| crystal | space group | theory | hole eff. mass (c direction) [m₀] |
|---|---|---|---|
| antimony triiodide | R-3 | ML-r²SCAN+rVV10 | 2.21 |